Estimates, from a fitted model

For each compound: ML-estimated total thermal conductivity [W/(cm K)]; ML-estimated Young modulus [GPa]; ML-estimated volume per atom [Å³ per atom]; ML-estimated melting point [kelvins]; ML-estimated formation energy [eV atom⁻¹]
Al0.98B0.02N = 0.49 326 10.3 2600 -1.6
Sb2SnV4 = 0.029 124 17.9 1500 -0.28
Mg2Ge0.5Si0.5 (No. 225) = 0.040 107 21 1300 -0.30
CsSiRhS4 = 0.016 35.8 25 1200 -1.0
Ga0.29In0.71P = 0.16 97 24 1300 -0.40
Ba0.576Ca2.304Mn0.03Fe0.09Si3Ga2O12 = 0.037 185 11.5 1800 -3.1
Ba0.9Pb0.1Se3 (No. 113) = 0.0071 46.0 29 1100 -1.1
Zn0.81Mn0.19Te = 0.038 53 29 1300 -0.57